AsS$_{2}$ [P2$_{1}$], P at the As position (P$_\text{As}$) / an ML model of the study of a defect (r2SCAN+rVV10, against HSE06's band edges) (remark: further charges may be stable) / defect formation energy E$_{f}$ (E$_{F}$ at midgap, most favorable chemical potentials) 0.10 eV
K$_{3}$Al$_{2}$As$_{3}$ [P2$_{1}$/m], Be at the Al position (Be$_\text{Al}$), at the chemical potential limit most favorable to the defect / ML-r2SCAN+rVV10 with HSE06 band edges (remark: further charges may be stable) / defect formation energy at mid-gap 0.12 eV
YVO4 [I41/a], Ru on V's site / an ML model of the study of a defect (r2SCAN, against HSE06's band edges, with one trapped carrier's self-interaction removed) (remark: further charges may be stable) / defect formation energy E$_{f}$ (E$_{F}$ at midgap, most favorable chemical potentials) 0.82 eV
Lu4Be3O9 [P21/c], O vacancy, in the growth that favours it most / ML-r2SCAN with HSE06 band edges (remark: further charges may be stable) / defect formation energy at mid-gap -0.02 eV
Cd4BeS5 [I-4], F on S's site, in the growth that favours it most / ML-r2SCAN with HSE06 band edges (remark: further charges may be stable) / defect formation energy at mid-gap 1.09 eV
Ag$_{3}$PbSe$_{2}$S$_{6}$O$_{2}$ [P1], antisite Ag on the S sublattice (Ag$_\text{S}$), at the chemical potential limit most favorable to the defect / ML-r2SCAN+rVV10 with HSE06 band edges (remark: further charges may be stable) / defect formation energy at mid-gap 0.85 eV
S$_{7}$O$_{6}$F$_{30}$ [R-3], Mn at the S position (Mn$_\text{S}$) / an ML model of the study of a defect (r2SCAN+rVV10, against HSE06's band edges) (remark: further charges may be stable) / defect formation energy E$_{f}$ (E$_{F}$ at midgap, most favorable chemical potentials) 1.48 eV
Mg$_{3}$YN$_{3}$ [P4/mmm], Hf at the Y position (Hf$_\text{Y}$) / an ML model of the study of a defect (r2SCAN, against HSE06's band edges, with one trapped carrier's self-interaction removed) (remark: further charges may be stable) / defect formation energy E$_{f}$ (E$_{F}$ at midgap, most favorable chemical potentials) -0.38 eV
CuGaO$_{2}$ [R-3m], N at the O position (N$_\text{O}$), at the chemical potential limit most favorable to the defect / ML-r2SCAN with HSE06 band edges (remark: further charges may be stable) / defect formation energy at mid-gap 3.08 eV
AgHg$_{2}$BS$_{4}$ [Pmn2$_{1}$], N at the S position (N$_\text{S}$) / an ML model of the study of a defect (r2SCAN, against HSE06's band edges) (remark: further charges may be stable) / defect formation energy E$_{f}$ (E$_{F}$ at midgap, most favorable chemical potentials) 3.43 eV
MgO [Fm-3m], Al on Mg's site / an ML model of the study of a defect (r2SCAN, against HSE06's band edges, with one trapped carrier's self-interaction removed) (remark: further charges may be stable) / defect formation energy E$_{f}$ (E$_{F}$ at midgap, most favorable chemical potentials) -0.69 eV
Y$_{3}$Cu$_{3}$N$_{4}$ [I-43d], antisite Y on the Cu sublattice (Y$_\text{Cu}$), at the chemical potential limit most favorable to the defect / ML-r2SCAN with HSE06 band edges (remark: further charges may be stable) / defect formation energy at mid-gap 4.67 eV